Task: estimate the ML-r²SCAN result for the (100) facet of tetragonal ordered Ba0.5Sr1.5BeN2 (#87).
Answer: ionization potential 1.91 eV

Q: What does ML-r²SCAN+rVV10 with HSE06 band edges give for cubic GaSb (110) on trigonal CaMg2Bi2 (10-11)?
A: The valence offset (film less substrate) is -0.45 eV.